ML estimates for real and hypothetical materials

Compound; Symmetry; Method; Result
Fe4Pd15Zn; No. 123; ML-r2SCAN, quasi-harmonic to first order; average linear CTE at 300 K (r2SCAN) 12.8 ×10⁻⁶ K⁻¹
Sc3AsO6; No. 61; ML-r2SCAN; average linear thermal expansion coefficient at 300 K 7.1 ×10⁻⁶ K⁻¹
TaFeAs; No. 216; ML-r2SCAN, quasi-harmonic to first order; average linear CTE at 300 K (r2SCAN) 6.1 ×10⁻⁶ K⁻¹
MgAl2Zn2Ni16Sn2; P4/mmm; ML-r2SCAN; average linear thermal expansion coefficient at 300 K 12.0 ×10⁻⁶ K⁻¹